Surrogate-model predictions

We ran surrogate HSE06 on Co atom at an interstitial site carrying total charge +2 in polar orthorhombic HfO2 and found that its long-range migration barrier is 2.86 eV.
When Ti interstitial with charge +2 in SiC [F-43m] (3C) is calculated with surrogate HSE06, the migration energy is 2.66 eV.
We ran ML-estimated HSE06 on the Ni_Al-Cu_i pair in corundum (Al2O3) and found that its binding energy (positive if they attract) (between neutral defects) is 6.65 eV.
We ran estimated HSE06 on N on the Si site next to a Li interstitial in silicon and found that its binding energy of the neutral pair is 1.45 eV.